## interface of PbSn0.25Hf0.75O3 with Pb0.5Ba0.5ZrO3, strained to SrTiO3 (001)
an ML model of a dielectric-dependent hybrid+SOC results
remark: this method failed a lab check
ΔEc (Ba0.5Pb0.5ZrO3 relative to PbHf0.75Sn0.25O3): 0.8 eV

## CoLaNi4 (space group P6/mmm, no. 191)
ML-r²SCAN results
predicted E_gap: 0.0 eV

## LaOs4P12 (space group Im-3), (110) surface
ML-r2SCAN+rVV10 results
specific surface energy: 1.9 J m-2

## melt-quenched amorphous TiLuB (atomic ratio Ti:Lu:B = 61:15:24)
ML-r²SCAN results
remark: a learned potential made the glass
energy of formation ΔEf: -0.2 eV atom⁻¹

## O27Se2Sr2Ta6Zr3 (space group P21/c, no. 14)
ML-r²SCAN results
high-frequency relative permittivity: 4.3

## Cu4Nb5Ru (space group P4/mmm, no. 123)
ML-r²SCAN results
plasma energy: 4.8 eV

## Be2La5Mg3N5Te5 (space group P4/nmm, no. 129)
ML-r2SCAN+rVV10 results
rigidity modulus: 39 GPa

## glassy HfGeS (atomic ratio Hf:Ge:S = 4:3:93)
ML-r2SCAN+rVV10 results
remark: a learned potential made the glass
energy of formation ΔEf: -0.1 eV atom⁻¹

## radium carbonate (RaCO3) (space group R-3, no. 148)
ML-r²SCAN results
effective mass of holes: 4 m_e

## LuBiCd2O6 (space group R-3), interstitial Cd
ML-r2SCAN with HSE06 band edges results
remark: further charges may be stable
transition level ε(0/+) measured from the VBM: 2.3 eV

## ScH2/H-terminated diamond(110) interface
ML-r2SCAN with HSE06 band edges results
remark: this method failed a lab check
n-type Schottky barrier: 4.8 eV

## LaMg2Zn4 (space group I4/mmm, no. 139), (110) slab
ML-r²SCAN results
specific surface energy: 1.0 J m-2